Rough figures, taken from calculations and perturbed at random

Q: What does approximate HSE06 give for the fluorine–vacancy complex (F(O)–V(O)) in alpha-aluminium oxide?
A: The transition level below conduction band (+1/0) is 1.03 eV.